Machine-learning estimates, not calculations

compound	method	remark	result
Fm-3m HfC(100) on Fm-3m BaS(100)	ML-r²SCAN+rVV10	this method failed a lab check: work of separation	work of separation (WoS) 0.82 J/m²
I4/mmm Pt2Si(112) on Cmcm CrB(010)	ML-r²SCAN+rVV10	-	work of separation (WoS) 3.71 J/m²
Al (001) on top of Sn-ended SrSnO3 (010) (orthorhombic perovskite type)	ML-r²SCAN+rVV10	this method failed a lab check: a work of adhesion's change between two substrates	interfacial cleavage energy 2.3 J/m²
MgS (100) (Fm-3m) deposited on KBr (100) (Fm-3m)	ML-r²SCAN+rVV10	-	work of separation (WoS) 0.24 J/m²
ZrIr3 (111) (Pm-3m) deposited on AuSn4 (010) (Ccce)	ML-r²SCAN+rVV10	-	work of separation (WoS) 2.63 J/m²
NiGe (011) (Pnma) deposited on LaSeF (10-10) (P6_3/mmc)	ML-r²SCAN+rVV10	this method failed a lab check: work of separation	work of separation (WoS) 0.4 J/m²
SrSn2As2 (0001) (R-3m) deposited on ZnS (10-10) (P6_3mc) [4H polytype]	ML-r²SCAN+rVV10	this method failed a lab check: work of separation	work of separation (WoS) 0.37 J/m²
CaAg (010) (Cmcm) deposited on FeF2 (110) (P4_2/mnm)	ML-r²SCAN+rVV10	this method failed a lab check: work of separation	work of separation (WoS) 2.19 J/m²